formula  symmetry  case  theory  ΔEf [eV]
Ca2VO4Br  Pbcm  neutral O vacancy, O-rich  ML-r2SCAN  5.45
SrNi2As2  No. 139  neutral V_Sr center, under strontium-rich conditions  ML-r2SCAN  3.42